Estimates, from a fitted model

Columns: ML-estimated fundamental band gap [eV]; ML-estimated coefficient of thermal conductivity [W/(m K)]; ML-estimated formation enthalpy [eV/atom]; ML-estimated coefficient of linear thermal expansion [×10⁻⁶ K⁻¹]
Al0.3298Sc0.0102Ga1.52In0.14O3 | 4.99 5.8 -2.42 6.5
Eu3GeSe7Cu | 1.35 0.92 -1.34 12.4
InCl3 (indium(III) chloride) | 5.10 1.69 -1.40 29.6
Bi2AgKS4 | 1.05 0.62 -0.53 18.9
Ag0.34K0.66AsSe2 | 1.70 0.63 -0.49 25.8
Sb1.5As0.5Se0.98S0.74Te1.22 | 0.65 0.56 -0.19 17.0
BaSi3Ga2O10 | 5.92 2.38 -2.96 6.6
K0.4Rb0.6SrPO4 | 7.34 1.50 -3.00 20.3
SbCl4.7Br0.3 | 2.82 0.91 -0.77 32.4
WYCa2O6 (space group C2/m) | 1.50 2.74 -3.13 9.7
Rb4Cd3Ge2O9 | 3.40 2.06 -1.77 13.2
CaTe0.8S0.2O4 | 4.13 2.95 -2.17 10.8
AlLaBaO4 | 5.92 2.10 -3.53 10.6
MoBaSeS2 (space group C2221) | 1.04 1.16 -1.41 12.5
GeO7Yb2Zn2 | 3.96 3.90 -2.71 7.1
CuIr0.7Pt1.3Se4 | 0.45 2.00 -0.33 9.8